Machine-learning estimates, not calculations

Crystal; Theory; Remark; Ideal work of separation [J m⁻²]
Pd(001) on ZnGa₂O₄(001); surrogate r2SCAN+rVV10; this method failed a lab check: a work of adhesion's change between two substrates; 1.5
TiN(100) (Fm-3m) grown on ZnIn₂Te₄(001) (I-4); surrogate r2SCAN+rVV10; this method failed a lab check: work of separation; 1
Nb₅Si₃(110) (I4/mcm) grown on Ta(110) (Im-3m); surrogate r2SCAN+rVV10; -; 4.3
P6/mmm YB2(10-10) on R-3m YOF(01-12); surrogate r2SCAN+rVV10; this method failed a lab check: work of separation; 2.2
AlF₃(10-14) (R-3c) grown on Si₃N₄(10-10) (P6₃/m); surrogate r2SCAN+rVV10; -; 1
VNi₃(112) (I4/mmm) grown on TaRu(110) (P4/mmm); surrogate r2SCAN+rVV10; -; 5.3
TmN(100) (Fm-3m) grown on BaMg₂Sb₂(10-11) (P-3m1); surrogate r2SCAN+rVV10; -; 0.7
PrCd(110) (Pm-3m) grown on Nb₂GaC(0001) (P6₃/mmc); surrogate r2SCAN+rVV10; -; 3
PtSe₂(0001) (P-3m1) grown on Cu₂CdSiS₄(010) (Pmn2₁); surrogate r2SCAN+rVV10; this method failed a lab check: work of separation; 0.4
Pm-3m TiIr3(110) on Fm-3m BaS(100); surrogate r2SCAN+rVV10; this method failed a lab check: work of separation; 1.5
SrRuO₃(010) (Pnma) grown on AlP(110) (F-43m); surrogate r2SCAN+rVV10; this method failed a lab check: work of separation; 1.7
Pmc21 ScAlN2(010) [wurtzite (10-10)] on R-3m YOF(0001); surrogate r2SCAN+rVV10; -; 1